Machine-learning estimates, not calculations

| formula | system | functional | result |
|---|---|---|---|
| m-HfO2 | complex of an In_Hf substitution and a P atom occupying a Hf site | surrogate HSE06 | energy released by the reaction In_Hf(+1) + P_Hf(+1) → In_Hf–P_Hf(+2) 0.49 eV |
| 4H-SiC | As on Si's site next to Mg on Si's site | ML-estimated HSE06 | pair binding energy for a Fermi level at the conduction band's bottom 0.9 eV |